Surrogate-model predictions

Compound  Symmetry  System  Method  Remark  Result
alpha-beryllium oxide  -  C–vacancy complex (C_O–V_Be)  ML-HSE06 hybrid DFT  shallow levels aren't counted  Ec − ε(+3/+2) 8.3 eV
2H-MoS2  P63/mmc  As on Mo's site next to a vacancy of Mo  ML-HSE06 hybrid DFT  -  complex binding energy for neutral pair from neutral constituents (> 0 is attractive) 1.04 eV
AlN (aluminum nitride)  -  Ti–Li complex (Ti_Al–Liᵢ)  ML-estimated HSE06 hybrid DFT  shallow levels aren't counted  ε(+1/0) − Ev 4.06 eV
C  Fd-3m  O on C's site next to interstitial C  ML-predicted HSE06 hybrid DFT  -  complex binding energy for neutral pair from neutral constituents (> 0 is attractive) 5.34 eV
2H-WS2  P63/mmc  P on S's site next to Sn on W's site  ML-predicted HSE06 hybrid DFT  shallow levels aren't counted  ε(-1/-2) − Ev 0.81 eV
ordered Hf₀.₅Zr₀.₅O₂  Pc, monoclinic  P–Sc complex (P_O–Sc_Zr), ordered alloy structure  surrogate HSE06 hybrid DFT  shallow levels aren't counted  Ec − ε(0/-2) 2.66 eV
zinc-blende Si₀.₅Ge₀.₅  -  Zn–H complex (Zn_Si–Hᵢ), ordered alloy structure  ML-HSE06 hybrid DFT  -  complex binding energy for (Zn_Si–Hᵢ)[0] from Zn_Si[-1] + Hᵢ[+1] (> 0 is attractive) 0.96 eV
baddeleyite (zirconia)  -  Ga–Ti complex (Ga_O–Ti_Zr)  estimated HSE06 hybrid DFT  -  complex binding energy for (Ga_O–Ti_Zr)[0] from Ga_O[0] + Ti_Zr[0] (> 0 is attractive) 1.1 eV